Predictions of a model fitted to DFT for possibly hypothetical materials (not first-principles results).

With ML-HSE06 with spin–orbit coupling, we obtain for In0.25Al0.75As0.125P0.875/Al0.6875In0.3125As0.5P0.5 on GaAs(001) (remark: this method failed a lab check) a CBO (Al$_{0.6875}$In$_{0.3125}$As$_{0.5}$P$_{0.5}$ − In$_{0.25}$Al$_{0.75}$As$_{0.125}$P$_{0.875}$) of 0.18 eV.
Calculations on In0.375Ga0.625Sb/InSb on InSb(001) with ML-HSE06 with spin–orbit coupling (remark: this method failed a lab check) yield a CBO (InSb − In$_{0.375}$Ga$_{0.625}$Sb) of 0.13 eV.
Calculations on the junction between In$_{x}$Al$_{1-x}$P (x = 0.5) and In$_{0.375}$Ga$_{0.625}$As$_{0.5}$Sb$_{0.5}$, pseudomorphic on GaAs(001) with ML-HSE06 with spin–orbit coupling (remark: this method failed a lab check) yield a CBO (In$_{0.375}$Ga$_{0.625}$As$_{0.5}$Sb$_{0.5}$ − In$_{0.5}$Al$_{0.5}$P) of -0.21 eV.
With ML-HSE06 with spin–orbit coupling, we obtain for the junction between cadmium telluride and Hg$_{x}$Zn$_{1-x}$Te (x = 0.6875), pseudomorphic on Cd$_{0.8125}$Mg$_{0.1875}$Te(001) (remark: this method failed a lab check) a CBO (Hg$_{0.6875}$Zn$_{0.3125}$Te − CdTe) of -0.72 eV.
With ML-HSE06 with spin–orbit coupling, we obtain for the junction between In$_{x}$Ga$_{1-x}$As (x = 0.1875) and Zn$_{0.3125}$Cd$_{0.4375}$Mg$_{0.25}$S, pseudomorphic on GaAs$_{0.4375}$P$_{0.5625}$(001) (remark: this method failed a lab check) a CBO (Zn$_{0.3125}$Cd$_{0.4375}$Mg$_{0.25}$S − In$_{0.1875}$Ga$_{0.8125}$As) of -0.04 eV.
With ML-HSE06 with spin–orbit coupling, we obtain for the junction between Al$_{0.5}$Ga$_{0.5}$As$_{0.125}$P$_{0.875}$ and In$_{x}$Ga$_{1-x}$P (x = 0.25), pseudomorphic on GaP(001) (remark: this method failed a lab check) a CBO (In$_{0.25}$Ga$_{0.75}$P − Al$_{0.5}$Ga$_{0.5}$As$_{0.125}$P$_{0.875}$) of 0.22 eV.
With ML-HSE06 with spin–orbit coupling, we obtain for the junction between Si$_{1-x}$Sn$_{x}$ (x = 0.09375) and In$_{0.125}$Al$_{0.25}$Ga$_{0.625}$As, pseudomorphic on InAs(001) (remark: this method failed a lab check) a CBO (In$_{0.125}$Al$_{0.25}$Ga$_{0.625}$As − Si$_{0.90625}$Sn$_{0.09375}$) of 0.38 eV.
Calculations on the junction between ZnSe$_{1-x}$Te$_{x}$ (x = 0.625) and mercury sulfide, pseudomorphic on Ge(001) with ML-HSE06 with spin–orbit coupling (remark: this method failed a lab check) yield a CBO (HgS − ZnSe$_{0.375}$Te$_{0.625}$) of -1.58 eV.
Calculations on the junction between MgSe$_{1-x}$Te$_{x}$ (x = 0.125) and In$_{x}$Al$_{1-x}$As (x = 0.25), pseudomorphic on Si$_{0.03}$Ge$_{0.97}$(001) with ML-HSE06 with spin–orbit coupling (remark: this method failed a lab check) yield a CBO (In$_{0.25}$Al$_{0.75}$As − MgSe$_{0.875}$Te$_{0.125}$) of -0.02 eV.
With ML-HSE06 with spin–orbit coupling, we obtain for the junction between In$_{0.3125}$Al$_{0.4375}$Ga$_{0.25}$As$_{0.8125}$Sb$_{0.1875}$ and aluminum arsenide, pseudomorphic on In$_{0.5}$Al$_{0.5}$As(001) (remark: this method failed a lab check) a CBO (AlAs − In$_{0.3125}$Al$_{0.4375}$Ga$_{0.25}$As$_{0.8125}$Sb$_{0.1875}$) of 0.08 eV.
Calculations on In0.625Ga0.375P/Hg0.6875Mg0.3125Se on InP(001) with ML-HSE06 with spin–orbit coupling (remark: this method failed a lab check) yield a CBO (Hg$_{0.6875}$Mg$_{0.3125}$Se − In$_{0.625}$Ga$_{0.375}$P) of -0.81 eV.
Calculations on the junction between indium phosphide and In$_{0.6875}$Ga$_{0.3125}$As$_{0.375}$P$_{0.625}$, pseudomorphic on GaAs(001) with ML-HSE06 with spin–orbit coupling (remark: this method failed a lab check) yield a CBO (In$_{0.6875}$Ga$_{0.3125}$As$_{0.375}$P$_{0.625}$ − InP) of -0.05 eV.